Calculated results with some random noise added

With approximate r2SCAN, we obtain for Sn migration by the interstitial mechanism in Sc2O3 [Ia-3] (bixbyite, charge 0) a migration enthalpy (in all three dimensions) of 2.75 eV. With approximate HSE06, we obtain for the Hf_Ge-V_Ge complex in quartz-type GeO2 (remark: the host may rearrange around Hf_Ge–v_Ge(+1)) a transition level for +1/0 relative to the VBM of 0.39 eV. Calculations on Al at a Si site beside an Al atom occupying a Si site in hafnon, HfSiO4 with approximate HSE06 yield a binding energy in the neutral charge state of 1.11 eV. Calculations on the C_N-V_N complex in orthorhombic Si2N2O with approximate HSE06 (remark: C_N–v_N can rearrange into a lower defect) yield a ε(-1/-2) − E_V of 4.98 eV. Calculations on N on B's site next to interstitial H in bulk hexagonal BN with approximate HSE06 yield a CBM-referenced depth of ε(+1/0) of 3.06 eV. Calculations on the Al-on-Ge substitution immediately neighbouring a single In atom replacing Ge in diamond-cubic Ge with approximate HSE06 yield a neutral complex dissociation energy of 0.13 eV. With approximate HSE06, we obtain for the V_As-H_i pair in zinc-blende GaAs [F-43m] (remark: v_As–H_i can rearrange into a lower defect; v_As can rearrange into a lower defect) a binding energy (positive if they attract) (v_As(+1) + H_i(+1) → v_As–H_i(+2)) of 1.31 eV. Calculations on Ga on In's site next to Ga on In's site in bixbyite In2O3 [Ia-3] with approximate HSE06 yield a binding energy in the neutral charge state of 0 eV. Calculations on the In_Hf-V_O complex in monoclinic HfO2 [P21/c] with approximate HSE06 yield a thermodynamic -2/-3 level above the valence band of 5.69 eV. Calculations on the Mg_Zn-H_i pair in InGaZnO4 [P2/m] (an ordered alloy) with approximate HSE06 yield a binding energy (positive if they attract) (Fermi level at the valence band's top) of -0.43 eV. Calculations on a nearest-neighbor pair of a F_i interstitial and Nb at a Zr site in monoclinic ZrO2 with approximate HSE06 (remark: Nb_Zr–F_i can rearrange into a lower defect; F_i can rearrange into a lower defect) yield a complex binding energy for total charge -2 of 0.28 eV. With approximate HSE06, we obtain for Li on Be's site next to a vacancy of O in wurtzite BeO (remark: Li_Be–v_O(-3) is lower with its parts further apart; some electrons of Li_Be–v_O(-4) may be the host's own; Li_Be–v_O(-4) has rearranged away from the named sites; Li_Be–v_O(-4) may not be converged) an energy of the -3/-4 transition below the conduction band bottom of 0.75 eV. With approximate HSE06, we obtain for Ga on Si's site next to Sn on Si's site in silicon a binding energy of the neutral pair of 0.34 eV. With approximate HSE06, we obtain for a nearest-neighbor pair of Mg in place of one Al atom and Be substituting for Al in w-AlN an energy of the +1/0 transition above the valence band top of 0.09 eV. Calculations on Zn_Ga + V_Ga complex carrying total charge -4 in GaP [F-43m] (zinc-blende) with approximate r2SCAN (remark: The guest and the vacancy have formal charges of one sign, so they may repel, and be kept together only by the definition) yield a migration barrier (in all three dimensions) of 1.86 eV. Calculations on the yttrium vacancy beside fluorine on the oxygen site in bixbyite Y2O3 with approximate HSE06 yield a binding energy with pair and constituents neutral of 4.45 eV.